Estimated by a model fitted to DFT

ML-estimated r²SCAN+rVV10 gives Fm-3m Au(110) on Fm-3m HfN(100) a work of separation W_sep of 2.4 J/m2. ML-estimated r²SCAN+rVV10 predicts that Cd(0001) bonded to AlF₃(10−10) (remark: this method failed a lab check: a work of adhesion's change between two substrates) has a work of separation W_sep of 0.2 J/m2. ML-estimated r²SCAN+rVV10 gives antifluorite Na₂O(111)/orthorhombic Ca₃AsN(110) a work of separation W_sep of 0.8 J/m2. ML-estimated r²SCAN+rVV10 gives scheelite CaWO₄(001)/cubic ZrO₂(110) a work of separation W_sep of 1.1 J/m2. ML-estimated r²SCAN+rVV10 predicts that trigonal Sc₂C(10-10)/rhombohedral Sr₃P₂O₈(01-15) (remark: this method failed a lab check: work of separation) has a work of separation W_sep of 1.3 J/m2. ML-estimated r²SCAN+rVV10 predicts that antiperovskite Sr₃BiN(110)/cubic SrN₂O₆(110) has a work of separation W_sep of 0.9 J/m2. ML-estimated r²SCAN+rVV10 predicts that CsCl-type SmRh(110)/rhombohedral B(11-20) (remark: this method failed a lab check: work of separation) has a work of separation W_sep of 3.6 J/m2. ML-estimated r²SCAN+rVV10 predicts that bcc Li(110)/rhombohedral Pt₂Te₃(0001) has a work of separation W_sep of 1.5 J/m2. ML-estimated r²SCAN+rVV10 gives tetragonal Sn(100)/monoclinic MoO₂(10-1) a work of separation W_sep of 0.7 J/m2. ML-estimated r²SCAN+rVV10 gives Al(111) on ReB2(11−20) (rhenium diboride structure) (remark: this method has passed no lab check, and failed one on pairs that react) a work of separation W_sep of 3.6 J/m2. ML-estimated r²SCAN+rVV10 gives orthorhombic Hf₃AlN(001)/hexagonal Nb₃S₄(10-10) a work of separation W_sep of 2.1 J/m2. ML-estimated r²SCAN+rVV10 predicts that cubic ZrRu(100)/rhombohedral Ni₃C(01-12) has a work of separation W_sep of 4.6 J/m2. ML-estimated r²SCAN+rVV10 gives Pm-3m CoAl(110) on P-3m1 MgI2(0001) (remark: this method failed a lab check: work of separation) a work of separation W_sep of 0.2 J/m2. ML-estimated r²SCAN+rVV10 predicts that tetragonal Na₂HgO₂(001)/trigonal ZrS₂(0001) has a work of separation W_sep of 0.4 J/m2. ML-estimated r²SCAN+rVV10 predicts that tetragonal Co₂B(110)/hexagonal VB₂(10-11) has a work of separation W_sep of 4.5 J/m2. ML-estimated r²SCAN+rVV10 predicts that I4/mmm MoSi2(101) on Pm-3m BaSnO3(100) (remark: this method failed a lab check: work of separation) has a work of separation W_sep of 2.7 J/m2.